crystal, method, specific interfacial energy [J m-2]
ZnSe (110) contacted by FePt, ML-DFT (r2SCAN), 1.80
InGaP₂ (001) contacted by V, ML-DFT (r2SCAN), -0.53
GaAs (110) contacted by YC₂, ML-DFT (r2SCAN), -0.22
CdSe (000-1) contacted by Gd₃Si₅, ML-DFT (r2SCAN), -0.95
AlN (10-10) contacted by VPd₃, ML-DFT (r2SCAN), 2.06
FeB4 on ZnTe(110), ML-DFT (r2SCAN), 1.87
diamond (100) contacted by ScNiGa₂, ML-DFT (r2SCAN), 3.78
ZrOs on diamond(110), ML-DFT (r2SCAN), 3.63
AlSb (001) contacted by Hf₂Si, ML-DFT (r2SCAN), 1.02
Hf2Si on ZnS(001), ML-DFT (r2SCAN), 0.21
Ag3In on Cd2SeTe(110), ML-DFT (r2SCAN), 0.48
AlGaSb₂ (110) contacted by CoSi₂, ML-DFT (r2SCAN), 1.27